Surrogate-model predictions for possibly hypothetical materials

ML-DFT-r2SCAN run on orthorhombic Nb1 Se2 Te6 W3 in Pmm2 finished: estimated VBM–CBM gap = 0.00 eV